# Surrogate-model predictions for materials that may not exist (not first-principles results)

With ML-DFT-r2SCAN, we obtain for the (321) surface of intermetallic Ni₃Pt₄Zn₂ (No. 12) a surface energy of 1.70 J/m². Calculations on Fr₂TlF₃ (francium thallium fluoride) (No. 8) with ML-DFT-r2SCAN yield an electron effective mass of 0.73 electron masses. With ML-r²SCAN with HSE06's shift, we obtain for a-Si₁₃.₉Al₁₂.₈Hf₁₂O₄₁.₇N₁₉.₆ (remark: a learned potential made the glass; this method failed a lab check) a predicted Tauc gap of 4.37 eV. With ML-DFT-r2SCAN, we obtain for CoCu3Se3S (P42mc) a bulk modulus of 64 GPa. Calculations on the (111) surface of B3 Ca1 Ni18 Si2 Zn8 (No. 216) with ML-DFT-r2SCAN yield a work function of 4.17 eV. Calculations on ZnBeS₂ (zinc beryllium sulfide) (No. 109) with ML-DFT-r2SCAN yield a predicted band gap of 3.56 eV. With ML-r²SCAN+rVV10 with HSE06 band edges, we obtain for an Ag (100) (Fm-3m)/ScAlN₂ (010) (Pmc2₁) [wurtzite (10-10)] Schottky contact (remark: this method failed a lab check) an electron barrier of 2.58 eV. With ML-r²SCAN+rVV10, we obtain for K₃NaCe₂S₆ (potassium sodium cerium sulfide) (No. 12) an electron effective mass of 44 electron masses. Calculations on AuBr (001) (P4₂/ncm)/CuGaS₂ (110) (I-42d) with ML-r²SCAN+rVV10 with HSE06 band edges yield a valence offset (film less substrate) of 0.13 eV. Calculations on In₂NpBr₆ (indium neptunium bromide) (No. 5) with ML-r²SCAN+U and HSE06 yield an electronic permittivity of 4.28. Calculations on Ag1 Cl1 F6 (No. 148) with ML-DFT-r2SCAN (remark: without LO-TO splitting) yield a highest zone-center phonon of 588 cm⁻¹. Calculations on Mn on the Mg site (MnMg) in Mg6 S1 Se5 (No. 12) with ML-r²SCAN with HSE06 band edges (remark: further charges may be stable) yield a transition level above valence band (0/-1) of 2.95 eV. Calculations on β-Al0.5In0.25Ga1.25O3/β-Al1.25In0.25Ga0.5O3 on β-Al0.5Ga1.5O3(−201) with an ML model of a dielectric-dependent hybrid + SOC (remark: this method failed a lab check) yield an electron barrier from the first layer into the second of 0.51 eV. Calculations on S on N's site in Mg3BN3 (P63/mmc) with ML-r²SCAN with HSE06 band edges (remark: further charges may be stable) yield a transition level above valence band (0/-1) of 2.62 eV. Calculations on amorphous germanium-silicon-tellurium (41 at.% Ge, 19 at.% Si and 40 at.% Te) with ML-r²SCAN with HSE06's shift (remark: a learned potential made the glass; this method failed a lab check) yield a predicted Tauc gap of 0.57 eV. With ML-DFT-r2SCAN, we obtain for ordered Ga₀.₅In₀.₅F₃ (No. 148) (calculated at 300 K) an isotopically pure lattice thermal conductivity of 6.4 W/(m K).